These calculated values have been blurred a little, so none is exact

approximate DFT (r2SCAN) predicts that vanadium hopping between interstitial positions in aluminum arsenide (AlAs) (neutral charge state, unpaired electrons: 5) has a 3D migration barrier of 1.61 eV. approximate r2SCAN predicts that Pd_Ti bound to a nearest-neighbour Ti vacancy in TiN (rock-salt) has a kinetic barrier to long-range diffusion (in all three dimensions) of 3.19 eV. approximate HSE06 predicts that Sb migration by the interstitial mechanism in YF3 (Pnma) (orthorhombic, charge -1) (remark: The r2SCAN search in 64 sites also met a path whose top is at only about 0.5 eV; The lowest form's or the saddle's largest moves, in the smaller cell and then in HSE06, add up to over 0.8 Å, so HSE06's value is less sure) has a long-range migration barrier (within the (0 1 0) plane) of 0.98 eV. approximate HSE06 predicts that vacancy-mediated La_B (V_B partner) in the -3 charge state in zinc-blende BAs has an energy barrier for diffusion (excluding formation) (in all three dimensions) of 2.98 eV. approximate HSE06 gives interstitial palladium diffusion in MgO (Fm-3m) (rock-salt, charge +2) a hopping barrier for long-range diffusion (in all three dimensions) of 1.2 eV. approximate r2SCAN gives In_int [+1] in HfO2 (Pca21) (polar orthorhombic) a hopping barrier for long-range diffusion (along [0 0 1]) of 2.02 eV. approximate HSE06 gives Hf atom at an interstitial site carrying total charge +2 in BeO (wurtzite) a migration barrier (within the (0 0 1) plane) of 2.09 eV. approximate r2SCAN predicts that the Hf interstitial [+1] in diamond (unpaired electrons: 1) (remark: In r2SCAN a form with the displaced host atom further from the guest, or the host further rearranged, lies up to 1.2 eV below the lowest compact form) has a migration barrier (in all three dimensions) of 2.97 eV. approximate HSE06 predicts that interstitial Zn atoms with charge +2 in SiGe (F-43m) (ordered zinc-blende) has an energy barrier for diffusion (excluding formation) (in all three dimensions) of 0.61 eV. approximate r2SCAN predicts that Mg migration by the vacancy mechanism in Ta (Im-3m) (bcc, on Ta's site, paired with a vacancy of Ta) has a long-range migration barrier (in all three dimensions) of 0.5 eV. approximate r2SCAN gives S on the N site paired with a N vacancy [+2] in BN (P63/mmc) (hexagonal) (remark: The guest and the vacancy have formal charges of one sign, so they may repel, and be kept together only by the definition; At the highest saddle the closed shell isn't the lowest electronic state) an energy barrier for diffusion (excluding formation) (in all three dimensions) of 4.87 eV. approximate r2SCAN gives the Au interstitial, q = -1 in CaF2 (Fm-3m) (fluorite-type) (remark: In r2SCAN a form with the displaced host atom further from the guest, or the host further rearranged, lies up to 0.6 eV below the lowest compact form; The lowest form's or the saddle's largest moves, in the smaller cell and then in HSE06, add up to over 0.8 Å, so HSE06's value is less sure) an energy barrier for diffusion (excluding formation) (within the (1 1 1) plane) of 0.21 eV. approximate HSE06 predicts that mobile interstitial Au carrying total charge +1 in GeO2 (P42/mnm) (rutile) has an energy barrier for diffusion (excluding formation) (along [0 0 1]) of 0.63 eV. approximate HSE06 predicts that migration of interstitial Cl in MoS2 (P63/mmc) (bulk 2H, charge -1) (remark: r2SCAN's barrier changed by -0.26 eV from the smaller supercell to the larger, so it may not be converged in the cell's size) has a migration energy (within the (0 0 1) plane) of 1.37 eV. approximate r2SCAN gives Na migration by the interstitial mechanism in La2O3 (P-3m1) (hexagonal, charge +1) a long-range migration barrier (within the (0 0 1) plane) of 1.83 eV. approximate r2SCAN gives interstitially diffusing Zn in charge state +2 in cuprite Cu2O (remark: In r2SCAN a form with the displaced host atom further from the guest, or the host further rearranged, lies up to 0.1 eV below the lowest compact form; The lowest form's or the saddle's largest moves, in the smaller cell and then in HSE06, add up to over 0.8 Å, so HSE06's value is less sure) an activation energy for migration (in all three dimensions) of 0.29 eV. approximate HSE06 predicts that the N_O-V_O pair in the -1 charge state in bixbyite Y2O3 (remark: At the highest saddle the closed shell isn't the lowest electronic state) has an energy barrier for diffusion (excluding formation) (in all three dimensions) of 2.57 eV. approximate r2SCAN predicts that the W interstitial in the +6 charge state in Ga2O3 (β-phase) (remark: r2SCAN's barrier changed by +0.30 eV from the smaller supercell to the larger, so it may not be converged in the cell's size; The r2SCAN search in 90 sites also met a path whose top is at only about 1.7 eV) has an activation energy for migration (along [0 1 0]) of 2.01 eV. approximate HSE06 gives interstitial S atoms in charge state +2 in SiC (3C) an energy barrier for diffusion (excluding formation) (in all three dimensions) of 2.6 eV. approximate DFT-r2SCAN predicts that interstitial vanadium diffusion in garnet Y3Al5O12 (Ia-3d) (q = +4, unpaired electrons: 1) (remark: In r2SCAN a form with the displaced host atom further from the guest, or the host further rearranged, lies up to 0.2 eV below the lowest compact form) has a migration barrier (in all three dimensions) of 0.99 eV. approximate HSE06 predicts that diffusing P interstitials [-1] in YOF (rhombohedral) has an energy barrier for diffusion (excluding formation) (in all three dimensions) of 0.71 eV. approximate r2SCAN predicts that interstitial B atoms in Ti (hcp) has a hopping barrier for long-range diffusion (within the (0 0 1) plane) of 1.27 eV. approximate r2SCAN predicts that diffusing Al interstitials with charge +3 in GaN (wurtzite) has a hopping barrier for long-range diffusion (within the (0 0 1) plane) of 1.37 eV. approximate HSE06 predicts that vacancy-mediated S_Se (V_Se partner) in the +2 charge state in ZnSe (zinc-blende) has a diffusion barrier (in all three dimensions) of 1.63 eV. approximate r2SCAN gives the B interstitial in TaC (rock-salt) a migration energy (in all three dimensions) of 0.82 eV. approximate r2SCAN gives mobile interstitial Ca [+2] in Si3N4 (P63/m) (β-phase) an energy barrier for diffusion (excluding formation) (along [0 0 1]) of 0.48 eV. approximate r2SCAN predicts that interstitially diffusing Cr in the +1 charge state in ZnTe (zinc-blende, unpaired electrons: 5) has a migration barrier (in all three dimensions) of 0.14 eV. approximate r2SCAN gives Ar migration by the interstitial mechanism in InGaAs2 (P-4m2) (ordered zinc-blende, charge 0) (remark: In r2SCAN, at the highest saddle, a mostly filled level lies 0.19 eV above the host's conduction edge, so with that method's gap the defect may not hold this charge there) an activation energy for migration (within the (0 0 1) plane) of 0.41 eV. approximate r2SCAN predicts that Ru_i in the +2 charge state in wurtzite ZnO (remark: At the highest saddle the closed shell isn't the lowest electronic state; If the spin changes on the way, to 4 unpaired electrons, the barrier in r2SCAN in the smaller cell could be as low as 1.13 eV; If the spin changes on the way, to 2 unpaired electrons, the barrier in r2SCAN could be as low as 1.01 eV; If the spin changes on the way, to 2 unpaired electrons, the barrier in HSE06 could be as low as 1.35 eV) has a diffusion barrier (within the (0 0 1) plane) of 1.92 eV. approximate r2SCAN gives migration of interstitial As in LiTaO3 (R3c) (rhombohedral, charge +3) a migration energy (in all three dimensions) of 3.55 eV. approximate HSE06 gives Mg_i carrying total charge +2 in Al2O3 (R-3c) (corundum) an activation energy for migration (in all three dimensions) of 2.27 eV. approximate HSE06 gives the Li interstitial, q = +1 in SiO2 (P3221) (α-quartz) a long-range migration barrier (along [0 0 1]) of 0.46 eV.